Estimated by a model fitted to DFT

Q: What does surrogate r2SCAN+rVV10 give for the P63/mmc V2GaC(10-10)/I4/mmm Ba2ZnN2(110) interface (remark: this method failed a lab check: work of separation)?
A: The work of interfacial separation is 1.31 J/m2.

Q: What does surrogate r2SCAN+rVV10 give for the P21/m tantalum trisulfide (10-1)/P-3m1 zirconium disulfide (0001) interface (remark: this method failed a lab check: work of separation)?
A: The work of interfacial separation is 0.24 J/m2.

Task: estimate the surrogate r2SCAN+rVV10 result for the Cmcm vanadium monoboride (001)/Cmcm Nb2B3(010) interface.
Answer: work of interfacial separation 4.55 J/m2

Task: estimate the surrogate r2SCAN+rVV10 result for the Pnma strontium metatantalate (100)/P-4m2 AlGaAs2(100) [zincblende (110)] interface.
Answer: work of interfacial separation 1.45 J/m2

Task: estimate the surrogate r2SCAN+rVV10 result for P-3m1 SnS2(0001) on P-3m1 Pr2O2Se(0001).
Answer: work of interfacial separation 0.47 J/m2

Task: estimate the surrogate r2SCAN+rVV10 result for Fm-3m Au(100) on F-43m ScNiSb(100) (remark: this method failed a lab check: work of separation).
Answer: work of interfacial separation 2.26 J/m2

Task: estimate the surrogate r2SCAN+rVV10 result for P4/mmm TiAl(110) on P21/m HfTe3(001).
Answer: work of interfacial separation 1.39 J/m2

Task: estimate the surrogate r2SCAN+rVV10 result for the P42/mnm magnesium tantalate (100)/P4mm barium titanate (100) interface.
Answer: work of interfacial separation 1.04 J/m2

Q: What does surrogate r2SCAN+rVV10 give for the F-43m ScPtSb(110)/F-43m boron phosphide (110) interface?
A: The work of interfacial separation is 1.89 J/m2.

Task: estimate the surrogate r2SCAN+rVV10 result for the R-3c magnesium carbonate (10-14)/I4/mmm Ca4Bi2O(001) interface.
Answer: work of interfacial separation 0.63 J/m2

Task: estimate the surrogate r2SCAN+rVV10 result for the R-3m cesium oxide (0001)/C2/c tantalum pentoxide (111) interface.
Answer: work of interfacial separation 0.57 J/m2

Q: What does surrogate r2SCAN+rVV10 give for P-3m1 Pr2O2S(0001) on P21/m TiS3(001)?
A: The work of interfacial separation is 0.52 J/m2.